Wherever a method is named below, the value is a machine-learned estimate of what it would give, not a calculation or measurement. Some random noise has been added.

System: the interface between Ag(111) and B-ended VB2(0001) containing Mg at an areal density of 1.9 nm^-2 (remark: this method has passed no lab check, and failed one on pairs that react); functional: ML-estimated r2SCAN+rVV10; interfacial work of separation: 1.6 J m-2.
The work of separation (relaxed separated slabs minus the joined interface, per unit area, with the impurity on its preferred side) obtained with ML-estimated r2SCAN+rVV10 for an interface holding 9.8 atoms/nm² of Cl between Ag(111) and NiGe(111) (remark: this method has passed no lab check, and failed one on pairs that react) is 1.2 J m-2.
According to ML-estimated r2SCAN meta-GGA, the relaxed adhesion energy (work per area to split the interface, minimized over which surface keeps the impurity) for MgO(001) covered first with 8.8e14 atoms/cm² of Cl and then with Au(001) (remark: not checked against measurements) equals 0.7 J m-2.
Using ML-estimated r2SCAN+rVV10, we find that the work of separation for a film of Sb(0001) on NiSi(111) with a sheet density of 9.7e14 O atoms per cm² at the interface (remark: this method has passed no lab check, and failed one on pairs that react) is 0.4 J m-2.
[ML-estimated r2SCAN+rVV10] The interfacial work of separation for Ta(110) on baddeleyite-structured HfO2(-111) with 5.7 atoms/nm² of N trapped beneath the film (remark: this method failed a lab check: a work of adhesion's change between two substrates) is about 1.3 J m-2.
The ML-estimated r2SCAN meta-GGA functional places the separation energy per unit area (after relaxation, impurity kept on the side that minimizes the energy) for the interface between Rh(001) and ZrSiO4(101) containing 2/3 ML of Mn (remark: not checked against measurements) at 2.1 J m-2.
The ML-estimated r2SCAN+rVV10 number for the relaxed separation energy per unit area of the interface between Rh(111) and O-ended PdCoO2(0001) containing O impurities at 4.2e14 cm⁻² (remark: this method has passed no lab check, and failed one on pairs that react) is about 2.4 J m-2.
Checked the ML-estimated r2SCAN meta-GGA relaxed separation energy per unit area for Rh(111) on α-cristobalite-structured SiO2(101) with N at a dose of 4.9e14 cm^-2 trapped beneath the film (remark: not checked against measurements) and got 0.11 J m-2.
With ML-estimated r2SCAN meta-GGA, the relaxed adhesion energy (work per area to split the interface, minimized over which surface keeps the impurity) for a layer of Re(0001) on a substrate of ZnO(10-10) with F impurities at 9.9e14 cm⁻² sandwiched between them (remark: not checked against measurements) is 0.9 J m-2.
